Rough figures, taken from calculations and perturbed at random.

In the case of the (B_Si + P_Si) complex in HfSiO4 (I41/amd), the binding energy (positive if they attract) (B_Si(+1) + P_Si(+1) → B_Si–P_Si(+2)) from approximate DFT-HSE06 is about -0.3 eV.
When Ga on Si's site next to interstitial Cu in diamond cubic Si (Fd-3m) is treated with approximate DFT-r2SCAN, the binding energy (positive if they attract) (Ga_Si(-1) + Cu_i(+1) → Ga_Si–Cu_i(0)) is about 0.18 eV.
Applied to the (C_O + F_O) complex in corundum (Al2O3), approximate PBE0 gives the binding energy (positive if they attract) (C_O(-1) + F_O(+1) → C_O–F_O(0)) as about 0.79 eV.
[approximate DFT-r2SCAN] The binding energy (positive if they attract) (Cu_Ga(0) + Si_As(-1) → Cu_Ga–Si_As(-1)) for the (Cu_Ga + Si_As) complex in zinc blende GaAs (F-43m) (remark: Cu_Ga–Si_As can rearrange into a lower defect) is -0.2 eV.
For the binding energy (positive if they attract) (As_Si(+1) + B_Si(-1) → As_Si–B_Si(0)) for the (As_Si + B_Si) complex in zinc blende Si0.5Ge0.5 (an ordered alloy) (remark: As_Si–B_Si(0) can rearrange into a lower defect; B_Si(-1) can rearrange into a lower defect), the approximate DFT-r2SCAN value is 0.3 eV.
The approximate DFT-HSE06 binding energy (positive if they attract) (Fermi level at the conduction band's bottom) for the (Si_Ga + Ti_Ga) complex in beta-Ga2O3 (C2/m) is about 0.0 eV.
Turning to the (La_Hf + Sn_Hf) complex in monoclinic HfO2 (P21/c) (remark: the host may rearrange around La_Hf(+2)), the approximate DFT-HSE06 binding energy (positive if they attract) (La_Hf(+2) + Sn_Hf(0) → La_Hf–Sn_Hf(+2)) amounts to about 0.5 eV.
Result for the (B_Si + O_i) complex in β-Si3N4 (remark: the host may rearrange around B_Si–O_i(-3); B_Si–O_i can rearrange into a lower defect; the host may rearrange around O_i(-2)), approximate DFT-r2SCAN level, binding energy (positive if they attract) (B_Si(-1) + O_i(-2) → B_Si–O_i(-3)): about -0.52 eV.
At the approximate DFT-r2SCAN level, the binding energy (positive if they attract) (Sc_Hf(-1) + v_O(+1) → Sc_Hf–v_O(0)) for the (Sc_Hf + V_O) complex in ordered Hf0.5Zr0.5O2 (Pc, an ordered alloy) is 0.6 eV.
Question: For the (Si_Sc + V_Sc) complex in C-type Sc2O3 (remark: the host may rearrange around Si_Sc–v_Sc(+3); the host may rearrange around v_Sc(+2); a lower state of v_Sc(+2) may be missing), what is the binding energy (positive if they attract) (Si_Sc(+1) + v_Sc(+2) → Si_Sc–v_Sc(+3)) in approximate PBE0? Answer: 1.4 eV.
